Surrogate-model predictions

formula	functional	remark	work of separation W_sep [J m-2]
iridium(111) coating on Mo-ended dimolybdenum boride (001)	estimated r2SCAN+rVV10	this method has passed no lab check, and failed one on pairs that react	5.82
Pm-3m YAg(110) on I4/mcm CoSn2(101)	estimated r2SCAN+rVV10	-	2.14
CoAl(110) on CaF2(110) (fluorite structure)	estimated r2SCAN+rVV10	this method failed a lab check: a work of adhesion's change between two substrates	0.58
InGaN2(100) [wurtzite (11-20)] with a tetragonal yttrium disilicide (001) overlayer	estimated r2SCAN+rVV10	this method failed a lab check: work of separation	2.3
Pnma Cr3C2(001) on Im-3m Na(110)	estimated r2SCAN+rVV10	-	1.25
P2/c ZnWO4(010) on Pmmn CrSBr(001)	estimated r2SCAN+rVV10	-	0.24
ceria(111) with a cubic lead titanate (100) overlayer	estimated r2SCAN+rVV10	-	1.14
NbRu(101) with an AuSn(10-10) overlayer	estimated r2SCAN+rVV10	-	2.69
Im-3m Cs(100) on Pm-3m KMgF3(100)	estimated r2SCAN+rVV10	this method failed a lab check: work of separation	0.22
ZrW2(110) with a HfIr3(100) overlayer	estimated r2SCAN+rVV10	-	6.43
Pm-3m Cu3Au(100) on C2221 Y3TaO7(010)	estimated r2SCAN+rVV10	this method failed a lab check: work of separation	1.03
Al(111) on LaAlO3(11−20) (rhombohedral perovskite structure)	estimated r2SCAN+rVV10	this method failed a lab check: a work of adhesion's change between two substrates	1.19
Pt3Sn(111) coating on disilicon dinitride oxide (010)	estimated r2SCAN+rVV10	this method failed its lab check	2.03
tantalum diarsenide (20-1) with a NbIr(100) overlayer	estimated r2SCAN+rVV10	-	3.27
Ru7B3(11-20) with a Pd2B(010) overlayer	estimated r2SCAN+rVV10	-	3.88
P4/mmm FePt(100) on Fm-3m PtSn2(111)	estimated r2SCAN+rVV10	-	2.37
HfPdSn(100) with a gallium antimonide (100) overlayer	estimated r2SCAN+rVV10	-	2.57
Fm-3m Pt(110) on P3121 AlAsO4(10-12)	estimated r2SCAN+rVV10	this method failed a lab check: work of separation	1.99
I4/mmm MoSi2(110) on R-3m As(0001)	estimated r2SCAN+rVV10	-	1.24
potassium iodide (100) with a potassium hydride (100) overlayer	estimated r2SCAN+rVV10	-	0.19
Ti2AlN(0001) with a diniobium carbide (100) overlayer	estimated r2SCAN+rVV10	-	3.64
TmMg(100) with a scandium monogermanide (001) overlayer	estimated r2SCAN+rVV10	-	2.35
titanium disilicide (001) [Fddd] with a Co2MnAl(100) overlayer	estimated r2SCAN+rVV10	-	4.17
Cs2P3(001) with a gold(110) overlayer	estimated r2SCAN+rVV10	this method failed a lab check: work of separation	0.48